tetragonal Ga2Se2S [I41md], antisite Se on the Ga sublattice (SeGa) by ML-HSE (remark: further charges may be stable) -> E(0/-) - E_VBM 1.1 eV